Estimates for ideal, clean interfaces

ML-estimated r2SCAN+rVV10 run on MoO2 (101) (P4_2/mnm) on TaSb2 (20-1) (C2/m) finished: W_sep = 1.21 J m-2
ML-estimated r2SCAN+rVV10 run on V3Si (110) (Pm-3n) on Ca4P2O (001) (I4/mmm) (remark: this method failed a lab check: work of separation) finished: W_sep = 1.72 J m-2
ML-estimated r2SCAN+rVV10 run on Pt3Ge (101) (I4/mcm) on SrHCl (001) (P4/nmm) (remark: this method failed a lab check: work of separation) finished: W_sep = 0.47 J m-2
ML-estimated r2SCAN+rVV10 run on Pnma CsPbBr3(010) on P-3m1 Pr2O2Se(01-11) finished: W_sep = 0.55 J m-2
ML-estimated r2SCAN+rVV10 run on La2O3 (0001) (P-3m1) on InSe (0001) (R3m) finished: W_sep = 0.42 J m-2
ML-estimated r2SCAN+rVV10 run on Imma NiFe2O4(100) [spinel (110)] on R-3m CuAlO2(01-12) finished: W_sep = 1.37 J m-2
ML-estimated r2SCAN+rVV10 run on Hf2Te (001) (C2/m) on InSbS3 (001) (Pnma) (remark: this method failed a lab check: work of separation) finished: W_sep = 0.68 J m-2
ML-estimated r2SCAN+rVV10 run on Pd16S7 (110) (I-43m) on Mo (110) (Im-3m) finished: W_sep = 4.04 J m-2